Estimated by a model fitted to DFT

- monoclinic HfO2 [P21/c], F on O's site next to interstitial vanadium (V, which isn't a vacancy): ML-predicted HSE (remark: shallow levels aren't counted) transition level above valence band (+4/+3) 2.24 eV